# Surrogate-model predictions for materials that may not exist (not simulated directly)

We ran ML-r²SCAN on Ga on amorphous HfO2 with 2 O/nm² between them (remark: a learned potential made the glass; this method failed a lab check) and found that its EWF is 4.26 eV.
When the Pd3Sr/a-HfO2 interface, with 4.5 interfacial O atoms per nm² is calculated with ML-r²SCAN (remark: a learned potential made the glass; this method failed a lab check), the EWF is 4.83 eV.
We ran ML-r²SCAN on Nb3Al on amorphous HfO2 (remark: a learned potential made the glass; this method failed a lab check) and found that its EWF is 3.70 eV.
We ran ML-r²SCAN on the RhRu/a-HfO2 interface (remark: a learned potential made the glass; this method failed a lab check) and found that its EWF is 4.50 eV.
When the TaSi/a-HfSiO4 interface is calculated with ML-r²SCAN (remark: a learned potential made the glass; this method failed a lab check), the EWF is 4.34 eV.
When Re3Pt on amorphous HfO2 is calculated with ML-r²SCAN (remark: a learned potential made the glass; this method failed a lab check), the EWF is 4.35 eV.
We ran ML-r²SCAN on crystalline Mo3AlC4 on amorphous HfO2 with 2 O/nm² between them (remark: a learned potential made the glass; this method failed a lab check) and found that its EWF is 3.99 eV.
We ran ML-r²SCAN on the AgLa/a-ZrO2 interface (remark: a learned potential made the glass; this method failed a lab check) and found that its EWF is 3.59 eV.
We ran ML-r²SCAN on largely disordered Ga3Al on amorphous ZrO2 (remark: a learned potential made the glass; this method failed a lab check) and found that its EWF is 3.77 eV.
When crystalline Mn3Ti on amorphous Al2O3 is calculated with ML-r²SCAN (remark: a learned potential made the glass; this method failed a lab check), the EWF is 4.02 eV.
When the crystalline NbPt/a-Al2O3 interface is calculated with ML-r²SCAN (remark: a learned potential made the glass; this method failed a lab check), the EWF is 4.52 eV.
We ran ML-r²SCAN on the AuLa/a-ZrO2 interface (remark: a learned potential made the glass; this method failed a lab check) and found that its EWF is 3.60 eV.
When the HfSr/a-Al2O3 interface is calculated with ML-r²SCAN (remark: a learned potential made the glass; this method failed a lab check), the EWF is 3.27 eV.
When the largely disordered AlZn/a-HfSiO4 interface is calculated with ML-r²SCAN (remark: a learned potential made the glass; this method failed a lab check), the EWF is 3.94 eV.
We ran ML-r²SCAN on the crystalline TiN/a-Al2O3 interface (remark: a learned potential made the glass; this method failed a lab check) and found that its EWF is 3.42 eV.
When the crystalline Pt3AlC4/a-Al2O3 interface is calculated with ML-r²SCAN (remark: a learned potential made the glass; this method failed a lab check), the EWF is 4.44 eV.